Estimated by a model fitted to DFT

- Im-3m Mo(110)/Fd-3m YPt2(111) interface: ML-predicted r2SCAN+rVV10 work per unit area to separate the interface into two free surfaces 4.2 J m-2
- P63/mcm Hf5Si3(10-10) on Fm-3m Rh(100): ML-predicted r2SCAN+rVV10 work per unit area to separate the interface into two free surfaces 6 J m-2
- Fd-3m NdPt2(100)/P-3m1 La2O2S(01-11) interface: ML-predicted r2SCAN+rVV10 (remark: this method failed a lab check: work of separation) work per unit area to separate the interface into two free surfaces 1.4 J m-2
- Cmcm BaPd(010)/P6/mmm NbB2(0001) interface: ML-predicted r2SCAN+rVV10 work per unit area to separate the interface into two free surfaces 1.8 J m-2
- Pm-3m LaZn(110)/Pm-3n Nb3Au(110) interface: ML-predicted r2SCAN+rVV10 work per unit area to separate the interface into two free surfaces 3.1 J m-2
- Pnma YCuS2(100)/Pm-3m KMgF3(100) interface: ML-predicted r2SCAN+rVV10 work per unit area to separate the interface into two free surfaces 0.5 J m-2
- Fm-3m ScAs(100) on I-43m Li3NbO4(100): ML-predicted r2SCAN+rVV10 (remark: this method failed a lab check: work of separation) work per unit area to separate the interface into two free surfaces 0.7 J m-2
- Pa-3 PdSb2(100) on Pnnm PtGe2(110): ML-predicted r2SCAN+rVV10 work per unit area to separate the interface into two free surfaces 1.1 J m-2
- Fm-3m Ir(111)/Fm-3m Cs2SnCl6(111) interface: ML-predicted r2SCAN+rVV10 (remark: this method failed a lab check: work of separation) work per unit area to separate the interface into two free surfaces 0.7 J m-2
- Im-3m W(100)/I4/m Nb4N5(100) interface: ML-predicted r2SCAN+rVV10 work per unit area to separate the interface into two free surfaces 4 J m-2
- Cmcm TiSi2(021)/Fd-3m SrPd2(110) interface: ML-predicted r2SCAN+rVV10 work per unit area to separate the interface into two free surfaces 3.2 J m-2
- Cmcm Ta3N5(001)/P2/c ScTaO4(110) interface: ML-predicted r2SCAN+rVV10 work per unit area to separate the interface into two free surfaces 2.2 J m-2